Machine-learning estimates, not calculations

Crystal & Theory & Remark & Result \\
\hline
hexagonal LiPd(10-10) grown on cubic ScAl3(100) & surrogate r²SCAN+rVV10 & - & work per unit area to separate the interface into two free surfaces 3.55 J/m2 \\
1T'-MoTe2(001) grown on orthorhombic CaAg(010) & surrogate r²SCAN+rVV10 & - & work per unit area to separate the interface into two free surfaces 1.09 J/m2 \\
orthorhombic Rb2Se3(110) grown on rhombohedral NaLuS2(10-14) & surrogate r²SCAN+rVV10 & - & work per unit area to separate the interface into two free surfaces 0.39 J/m2 \\
cubic Nb3Ge(111) grown on hexagonal MoTe2(0001) & surrogate r²SCAN+rVV10 & this method failed a lab check: work of separation & work per unit area to separate the interface into two free surfaces 1.35 J/m2 \\
Fm-3m Cu(111) on R-3m MgCN2(11-20) & surrogate r²SCAN+rVV10 & this method failed a lab check: work of separation & work per unit area to separate the interface into two free surfaces 0.77 J/m2 \\
Fd-3m ZrW2(110) on P63/mmc Ta4AlC3(0001) & surrogate r²SCAN+rVV10 & - & work per unit area to separate the interface into two free surfaces 4.67 J/m2 \\
orthorhombic BaBr2(100) grown on MoSi2-type OsAl2(001) & surrogate r²SCAN+rVV10 & - & work per unit area to separate the interface into two free surfaces 0.47 J/m2 \\
L12 NbIr3(100) grown on orthorhombic SrSn(111) & surrogate r²SCAN+rVV10 & - & work per unit area to separate the interface into two free surfaces 3.27 J/m2 \\
baddeleyite-type ZrO2(111) with a Re(0001) overlayer & surrogate r²SCAN+rVV10 & this method failed a lab check: a work of adhesion's change between two substrates & reversible work per unit area to separate the interface into two free surfaces 1.61 J/m2 \\
PbFCl-type BaHCl(001) grown on cubic SrSe(100) & surrogate r²SCAN+rVV10 & - & work per unit area to separate the interface into two free surfaces 0.72 J/m2 \\
tetragonal PrOI(001) grown on cubic SrTiO3(100) & surrogate r²SCAN+rVV10 & - & work per unit area to separate the interface into two free surfaces 0.33 J/m2 \\
P6/mmm YCo5(0001) on Fd-3m LaNi2(111) & surrogate r²SCAN+rVV10 & - & work per unit area to separate the interface into two free surfaces 3.69 J/m2 \\
cubic AlP(100) grown on orthorhombic Y3TaO7(010) & surrogate r²SCAN+rVV10 & - & work per unit area to separate the interface into two free surfaces 1.63 J/m2 \\
Ru(0001) on Sn-ended SrSnO3(010) (orthorhombic perovskite structure) & surrogate r²SCAN+rVV10 & this method failed a lab check: a work of adhesion's change between two substrates & reversible work per unit area to separate the interface into two free surfaces 2.29 J/m2 \\
CsCl-type HoHg(110) grown on cubic Sr3SnO(110) & surrogate r²SCAN+rVV10 & - & work per unit area to separate the interface into two free surfaces 1.29 J/m2 \\
orthorhombic BaAg2(011) grown on CrB-type NiB(010) & surrogate r²SCAN+rVV10 & - & work per unit area to separate the interface into two free surfaces 1.8 J/m2 \\
cubic LaS(100) grown on cubic C(100) & surrogate r²SCAN+rVV10 & this method failed a lab check: work of separation & work per unit area to separate the interface into two free surfaces 3.01 J/m2 \\
trigonal Ti6O(10-10) grown on cubic YIr2(111) & surrogate r²SCAN+rVV10 & - & work per unit area to separate the interface into two free surfaces 5.2 J/m2 \\
cubic Ca(100) grown on perovskite Ti3AlC(100) & surrogate r²SCAN+rVV10 & - & work per unit area to separate the interface into two free surfaces 1.55 J/m2 \\
cubic BaSnO3(110) grown on PbFCl-type LaSF(001) & surrogate r²SCAN+rVV10 & - & work per unit area to separate the interface into two free surfaces 1.1 J/m2 \\
Pm-3m AuZn(110) on Fd-3m YNi2(111) & surrogate r²SCAN+rVV10 & - & work per unit area to separate the interface into two free surfaces 3.16 J/m2 \\
orthorhombic MgB4(101) grown on cubic GaN(100) & surrogate r²SCAN+rVV10 & - & work per unit area to separate the interface into two free surfaces 4.14 J/m2 \\
Zr(0001) on W2C(101) (ζ-Fe2N structure) & surrogate r²SCAN+rVV10 & this method has passed no lab check, and failed one on pairs that react & reversible work per unit area to separate the interface into two free surfaces 4.76 J/m2 \\
cubic Cu3NbSe4(100) grown on tetragonal K2MgH4(001) & surrogate r²SCAN+rVV10 & - & work per unit area to separate the interface into two free surfaces 0.83 J/m2 \\